Surrogate-model predictions

[estimated HSE06] monoclinic HfO2 (P21/c), nearest-neighbor pair of Sn on the Hf site and N at an O site: energy lowering upon pairing, N_O(-1) + Sn_Hf(0) → N_O–Sn_Hf(-1) = 0.3 eV
[ML-HSE06] cubic Y2O3 (Ia-3), nearest-neighbor pair of Zn in place of one Y atom and Hf replacing an Y atom: charge-neutral pair binding energy = 4.62 eV
[estimated HSE06] α-quartz SiO2, nearest-neighbour configuration of C on the O sublattice and Br substituting for O: binding energy of the 0 complex = 2.69 eV
[ML-HSE06] wurtzite GaN, Lu_Ga-Li_i pair: binding energy evaluated at the valence band's top = 0.1 eV
[ML-HSE06] zincite (ZnO), first-neighbour pair formed by the La-on-Zn substitution and the Ag-on-Zn substitution: binding energy when E_F lies at mid-gap = 0.54 eV
[surrogate HSE06] silicon, interstitial Cl next to a Co interstitial: binding energy of the neutral pair = 0.93 eV
[surrogate HSE06] romarchite (SnO), As_O substitution beside an Al_Sn substitution: binding energy (attraction positive) for Al_Sn(+1) + As_O(-1) → Al_Sn–As_O(0) = 0.68 eV
[ML-HSE06] A-La2O3, complex of Cl in place of one O atom and a N atom occupying an O site: complex binding energy for total charge +1 = 0.1 eV